Estimates for ideal, clean interfaces

P4/nmm TaMoN (001)/F-43m cadmium telluride (110) / ML-estimated r2SCAN+rVV10 (remark: this method failed a lab check: work of separation) / ideal work of separation 0.63 J/m^2
P63/mmc Pm (0001)/P3221 silica (01-11) / ML-estimated r2SCAN+rVV10 (remark: this method failed a lab check: work of separation) / ideal work of separation 2.12 J/m^2
P63/mmc Mo2GaC (0001)/Pbam Ru5Si3 (010) / ML-estimated r2SCAN+rVV10 / ideal work of separation 5.27 J/m^2
titanium carbide (001) (rock salt structure)/indium (101) interface / ML-estimated r2SCAN+rVV10 (remark: this method has passed no lab check, and failed one on pairs that react) / ideal work of separation 1.45 J/m^2
Fm-3m PtIn2 (111)/P3121 beryllium fluoride (10-10) / ML-estimated r2SCAN+rVV10 (remark: this method failed a lab check: work of separation) / ideal work of separation 0.44 J/m^2
P4/mbm Mo3B2 (201)/Pna21 bismuth indate (010) / ML-estimated r2SCAN+rVV10 (remark: this method failed a lab check: work of separation) / ideal work of separation 2.47 J/m^2
I4/mmm Mn2Au (110)/I-42d magnesium germanium phosphide (001) / ML-estimated r2SCAN+rVV10 (remark: this method failed a lab check: work of separation) / ideal work of separation 1.88 J/m^2
Fm-3m Cu(111) on Pm-3m NdCd(111) / ML-estimated r2SCAN+rVV10 / ideal work of separation 2.33 J/m^2
P42/mnm IrO2(110) on Fm-3m NiSi2(110) / ML-estimated r2SCAN+rVV10 / ideal work of separation 2.79 J/m^2
Fm-3m yttrium dodecaboride (100)/I-43d Sc4C3 (100) / ML-estimated r2SCAN+rVV10 (remark: this method failed a lab check: work of separation) / ideal work of separation 3.6 J/m^2
P63/mmc Ti2InN (0001)/Fm-3m rhodium (111) / ML-estimated r2SCAN+rVV10 / ideal work of separation 6.13 J/m^2
Fm-3m zirconium carbide (100)/Ibam Ba2ZnAs2 (010) / ML-estimated r2SCAN+rVV10 (remark: this method failed a lab check: work of separation) / ideal work of separation 0.7 J/m^2
Fm-3m cobalt disilicide (110)/P63/mmc technetium (10-10) / ML-estimated r2SCAN+rVV10 / ideal work of separation 4.64 J/m^2
Pnma lanthanum ferrite (100)/R-3m sodium lutetium sulfide (10-14) / ML-estimated r2SCAN+rVV10 / ideal work of separation 0.92 J/m^2
P21/c molybdenum dioxide (10-1)/R-3m RbSmS2 (10-14) / ML-estimated r2SCAN+rVV10 (remark: this method failed a lab check: work of separation) / ideal work of separation 0.61 J/m^2
Ibam Ti6Ge5(010) on P2/c YTaO4(001) / ML-estimated r2SCAN+rVV10 (remark: this method failed a lab check: work of separation) / ideal work of separation 1.39 J/m^2
P63/mmc cadmium (10-11)/Immm RbO (011) / ML-estimated r2SCAN+rVV10 (remark: this method failed a lab check: work of separation) / ideal work of separation 0.43 J/m^2
Nb(110) on Li2O(110) (antifluorite structure) / ML-estimated r2SCAN+rVV10 (remark: this method failed a lab check: a work of adhesion's change between two substrates) / ideal work of separation 1.71 J/m^2
Im-3m Ta(100) on Fm-3m Rh2P(111) / ML-estimated r2SCAN+rVV10 / ideal work of separation 4.43 J/m^2
Pa-3 palladium diarsenide (110)/Fd-3m zinc rhodium oxide (110) / ML-estimated r2SCAN+rVV10 (remark: this method failed a lab check: work of separation) / ideal work of separation 2.56 J/m^2
Pm-3m scandium trialuminide (111)/P-3m1 magnesium iodide (0001) / ML-estimated r2SCAN+rVV10 (remark: this method failed a lab check: work of separation) / ideal work of separation 0.27 J/m^2
I-42d AgAlTe2(101) on P-62m CaP(10-10) / ML-estimated r2SCAN+rVV10 / ideal work of separation 0.91 J/m^2
P42/mnm chromium dioxide (100)/R32 trinickel diselenide (01-12) / ML-estimated r2SCAN+rVV10 / ideal work of separation 1.24 J/m^2
F-43m gallium arsenide (110)/Fm-3m silver bromide (100) / ML-estimated r2SCAN+rVV10 / ideal work of separation 0.39 J/m^2
Fm-3m Ag(100) on I-42d ZnSnAs2(100) / ML-estimated r2SCAN+rVV10 (remark: this method failed a lab check: work of separation) / ideal work of separation 1.26 J/m^2
Pm-3n V3Sn(110) on Pbam PbZrO3(100) / ML-estimated r2SCAN+rVV10 (remark: this method failed a lab check: work of separation) / ideal work of separation 2.81 J/m^2
I4/mcm pentatantalum trisilicide (110)/Im-3m vanadium (110) / ML-estimated r2SCAN+rVV10 / ideal work of separation 4.97 J/m^2
P63/mmc AuSn (0001)/Fm-3m niobium nitride (100) / ML-estimated r2SCAN+rVV10 / ideal work of separation 1.4 J/m^2
Al-ended Ta2AlC (0001) (211 MAX structure)/nickel (001) interface / ML-estimated r2SCAN+rVV10 (remark: this method has passed no lab check, and failed one on pairs that react) / ideal work of separation 4.63 J/m^2
Fm-3m copper (110)/Pm-3m nickel monoaluminide (111) / ML-estimated r2SCAN+rVV10 / ideal work of separation 3.89 J/m^2
P42/mnm RuO2(101) on P63/mmc Re(10-10) / ML-estimated r2SCAN+rVV10 / ideal work of separation 3.88 J/m^2
I4/mcm cobalt distannide (101)/Fd-3m YIr2 (110) / ML-estimated r2SCAN+rVV10 / ideal work of separation 3.18 J/m^2